Predictions of a model fitted to DFT for materials that may not exist (not simulated directly)

When Ni3BiN (P3, No. 143) is calculated with ML-DFT-r2SCAN, the resistivity ρ at 300 K is 41.9 μΩ cm. We ran ML-DFT-r2SCAN on Ba5Zn7In2O15 (P-4m2, No. 115) and found that its electronic part of the relative permittivity (ε_el) is 4.24. We ran ML-r2SCAN with HSE06 band edges on a Ni-on-Se substitution (Ni_Se) in CuGaSe2 (I-42d, No. 122) (at the chemical potential limit most favorable to the defect) (remark: further charges may be stable) and found that its formation energy for E_F in the middle of the band gap is 1.91 eV. We ran ML-DFT-r2SCAN on Zn2GaAlSe4 (I-42m) (remark: without LO-TO splitting) and found that its top zone-centre optical mode is 355 cm-1.